crystal  space group  method  result
magnesium zinc selenide (MgZn2Se3)  Imm2  ML-DFT-r2SCAN  clamped-ion dielectric permittivity ε(∞) 5.54
NaScSiO4  P2_13  ML-DFT-HSE06  clamped-ion dielectric permittivity ε(∞) 2.86
gadolinium tantalum oxide (GdTaO4)  P1  ML-r2SCAN and HSE06  clamped-ion dielectric permittivity ε(∞) 4.29
CaSiO3  P2_12_12_1  ML-DFT-r2SCAN  ε_∞ (r2SCAN) 2.76